{"compound": "P212121 BaSiO3(001) on P4/ncc Sr3SiO5(101)", "method": "ML-r2SCAN+rVV10 with HSE06 band edges", "valence offset (film less substrate) [eV]": -1.27}
{"compound": "Ca4ZnSi2N6", "space_group": "C2", "system": "Si on Zn's site, in the growth that favours it most", "method": "ML-r2SCAN with HSE06 band edges", "remark": "further charges may be stable", "formation energy with Fermi level in mid gap [eV]": 1.96}